These calculated values have been blurred a little, so none is exact.

Approximate r2SCAN meta-GGA work of separation W_sep without relaxation for Ru3Re in contact with a-SiO2 (remark: a learned potential made the glass): about 0.6 J m⁻².
Estimated ideal work of separation (unrelaxed) for monolayer WS2 on ZrTe2 (approximate r2SCAN+rVV10): about 0.12 J m⁻².
Within the approximate r2SCAN meta-GGA approximation, the work of separation W_sep without relaxation for Y3Ti in contact with a-Al2O3 (remark: a learned potential made the glass) takes the value about 4.4 J m⁻².
When crystalline NbC in contact with a-Al2O3, with 2 O/nm² at the interface (remark: a learned potential made the glass) is treated with approximate r2SCAN meta-GGA, the work of separation W_sep without relaxation is about 2.45 J m⁻².
